Predictions of a model fitted to DFT for possibly hypothetical materials:

Within ML-r2SCAN meta-GGA, a neutral Ta-site vacancy (V_Ta) in Ta4CdO6 (P4/mmm) (Ta-rich chemical potentials) is found to have a formation energy E_f of 1.57 eV. Within ML-r2SCAN meta-GGA, Cl dissolved in Al at 600 K is found to have a segregation free energy at grain boundaries (ΔF_seg) of -1.41 eV. Within ML-r2SCAN meta-GGA, the (0001) surface plane of TlSc3 (P63/mmc) is found to have an energy of adsorption of CO (r²SCAN meta-GGA) of -3.13 eV. A dilute Cu dopant in antimony (R-3m) was studied in ML-r2SCAN+rVV10, where its heat of solution with respect to the pure elemental solute equals 1.14 eV. Within ML-r2SCAN meta-GGA, the Pb3Sn/HfO2 interface (remark: a learned potential made the glass; this method failed a lab check) is found to have an eWF of 4.17 eV. Sc3TmSrO7 (I-4m2) was studied in ML-r2SCAN meta-GGA, where its ε(0) equals 29.0. Within ML-GGA-PBEsol, CoSc2N (Cmcm) is found to have a bulk modulus B0 of 145 GPa. CaY7Al8Zn8 (P-6) was studied in ML-r2SCAN meta-GGA, where its bulk modulus B0 equals 72 GPa. Within ML-r2SCAN and r2SCAN+rVV10, TiP2S6 (C2/c) is found to have an ε(0) of 11.6. Ag(111) in contact with orthorhombic perovskite-type NaTaO3(120) was studied in ML-r2SCAN+rVV10 with HSE06 band edges, where its electron barrier height equals 0.12 eV. The (Al_Cu + Cu_Al) defect complex in AlCuNi4 (P-1) (charge: 0) was studied in ML-r2SCAN meta-GGA, where its energy cost of swapping two nearby atoms equals 0.05 eV. 27.4P2O5-43.3SiO2-29.3MgO glass (mol%) was studied in ML-r2SCAN+rVV10 (remark: a learned potential made the glass), where its formation energy equals -2.72 eV per atom.